Estimates, from a fitted model

Columns: ML-estimated C_44 [GPa]; ML-estimated Young's modulus [GPa]; ML-estimated linear thermal expansion coefficient [ppm/K]; ML-estimated thermal conductivity λ [W/(m K)]
SbAu3 is 19 57 19 23.7
BaB2S0.3O3.7 is 19 68 15 2.50
cubic YV2 [Fd-3m, No. 227] is 18 55 7.6 9.6
Ag0.9Au0.1 is 49 92 18 294
Cr0.9Ni0.1 is 100 260 10 8.4
MgB12 is 210 442 6.0 32.7
CoAsO4 is 45 103 10 7.2
RhV2 is 90 206 9 16.2
ZnAl is 30 86 23 142
Ni0.39Rh1.61 is 160 327 9 86
BaSb4Br2O16 is 27 66 17 1.82
Pt5TiC2 is 63 178 9 11.3
LuPd2B2C is 49 173 8 15.1
Hf5Si3 is 100 238 9 18.0
B2IrCo2Tm is 120 310 8 24.3
Mg0.99Ni0.01F2 is 59 139 11 19.1
BaCa0.1Nb0.9O3 is 74 200 10 14.1
Hf0.4Nb0.6C0.98 is 210 490 7.4 33.0
MgV2C2O10 is 28 82 10 3.20
Sr0.1Nd0.9NiO2 is 54 161 12 2.94
SnMg0.5Ta0.5O3 is 36 104 8 2.31
CsRb2TbCl6 is 5.8 20.2 32 0.73
Hf0.3Y0.7O1.909 is 90 211 9 3.63
Ru0.9977Au0.0023 is 190 481 6.6 115
Al0.25B0.75N is 180 516 3.6 41.5
CeCo2B2C is 80 236 8 10.4
Na0.96Ag0.04F is 25 67 33 6.8
O8TcY3 is 69 169 10 2.69
Ni0.95Cr0.05 is 130 223 13 62
HoNi2B2O is 80 237 9 19.8
P0.98N0.02 is 5.8 47.2 10 14.3
SrTlGeF7 is 19 47.5 20 0.82